Machine-learning estimates, not calculations

monoclinic HfO2, Ba on the Hf sublattice paired with the O_i defect at nearest-neighbour distance; estimated HSE06; neutral-state association energy: 1.6 eV
SiC in F-43m, Ni interstitial in charge state +2, 3C; surrogate HSE06; rate-limiting migration barrier: 2.9 eV